| Formula | Space group | System | Functional | Remark | Result |
|---|---|---|---|---|---|
| Sr3Cd in contact with a-SiO2 | - | - | ML-r2SCAN | a learned potential made the glass | work of separation W_sep without relaxation 2.8 J/m² |
| La3YGa2Ni7TeRh | Pm | - | ML-r2SCAN | - | formation energy per atom -0.6 eV atom⁻¹ |
| CaCo2O4 | Cmcm | - | ML-HSE06, on the structure from r2SCANh | - | HSE06 electronic dielectric constant 6.0 |
| TaCoNi2 | Pmmn | (100) surface | ML-r2SCAN | - | E_surf 2.5 J/m² |
| AgCuF5 | No. 2 | - | ML-r2SCAN | - | me* 1.6 m_e |
| strontium thioaluminate (SrAl2S4) | No. 70 | - | ML-r2SCANh | - | static dielectric constant 8 |
| Na2Mg3PbAu | Ibam | (010) surface | ML-r2SCAN | - | E_vac − EF 2.9 eV |
| LiSb2Te4 | R-3m | neutral Te vacancy, Te-rich | ML-r2SCAN | - | formation energy E_f 0.7 eV |